# Learned estimates of DFT results for real and hypothetical materials

According to ML-r²SCAN+rVV10, Al (111) in contact with Zr-terminated SrZrO3 (101) (remark: this method failed a lab check) has a work of separation W_sep of 1.2 J m⁻².
At the ML-r²SCAN+U and HSE06 level, AgNiIrF6 in #163 shows an electronic dielectric constant of 2.6.
At the ML-r²SCAN with HSE06 band edges level, a Sc antisite on the Li site in ScLiOSe in #129 (in the growth environment that most promotes this defect) (remark: further charges may be stable) shows a defect formation energy with E_F halfway between the VBM and CBM of 0.8 eV.
According to ML-r²SCAN+U+rVV10, Tl2VCl5 in #123 has a predicted energy gap of 1.4 eV.
According to ML-r²SCAN+U, SrNi2V2O8 in R-3 has an electron band mass of 7 m₀.
According to ML-DFT-r2SCAN, the (100) surface of NaN3 in C2/m (from the bulk band edges) has an ionization energy of 5.9 eV.
At the ML-r²SCAN+rVV10 level, ReGe in #198 shows a B_0 of 242 GPa.
At the ML-r²SCAN+rVV10 level, Sn4BiSb3 in #221 shows a modulus of rigidity (G) of 28 GPa.